- As4Ce3Li9P2 (P1): ML-HSE reflectivity below the band gap 0.248
- Li2MgO7P2 (C2/c): ML-r²SCAN reflectivity below the band gap 0.0496
- Fe2MnNiO6 (R3): ML-HSE reflectivity below the band gap 0.196
- Cr3CsS5 (C2/m): ML-HSE reflectivity below the band gap 0.210
- NaGaH4 (Pnma): ML-HSE reflectivity below the band gap 0.0652
- sodium trifluorozincate (NaZnF3) (Pnma): ML-HSE reflectivity below the band gap 0.0349
- BO6Sc3 (Cmc21): ML-r²SCAN reflectivity below the band gap 0.119
- BaLa2O7Y2 (P42/mnm): ML-HSE reflectivity below the band gap 0.106
- BaNb2O6 (Pbam): ML-HSE reflectivity below the band gap 0.131
- CaH6IrNa (F-43m): ML-HSE reflectivity below the band gap 0.094
- Ir2NbO16S4Ta (P21): ML-HSE reflectivity below the band gap 0.104
- KSi2S5O (Ima2): ML-r2SCAN and r2SCAN+rVV10 reflectivity below the band gap 0.093
- Ag3Se4Ta (P-43m): ML-HSE reflectivity below the band gap 0.140
- Ba3V3Si2Bi3O19 (P21/m): ML-r2SCAN and r2SCAN+rVV10 reflectivity below the band gap 0.110
- Cs2Lu2O5Pd (Fm-3m): ML-HSE reflectivity below the band gap 0.120
- AgBaScSe3 (Cmcm): ML-r2SCAN and r2SCAN+rVV10 reflectivity below the band gap 0.219